Surrogate-model predictions

Task: estimate the ML-HSE06 result for a defect pair of N in an interstitial position and a substitutional In impurity at the Ga site in monoclinic Ga$_{2}$O$_{3}$.
Answer: association energy (Fermi level in the middle of the gap, energy released on pairing) -0.11 eV

Q: What does estimated HSE06 give for a defect pair of substitutional Sc and substitutional O in Si-I?
A: The association energy (Fermi level at the conduction band minimum, energy released on pairing) is 1.87 eV.

Q: What does ML-HSE06 give for a defect pair of O in an interstitial position and a substitutional Sb impurity at the Si site in 4H-SiC (P6$_{3}$mc)?
A: The association energy (Fermi level at the valence band maximum, energy released on pairing) is -0.44 eV.

Q: What does estimated HSE06 give for a defect pair of K in an interstitial position and Be in an interstitial position in α-Al$_{2}$O$_{3}$ (R$\bar{3}$c)?
A: The association energy (Be$_\text{i}$[0] + K$_\text{i}$[1-] ⇌ (Be$_\text{i}$–K$_\text{i}$)[1-], energy released on pairing) is 0.86 eV.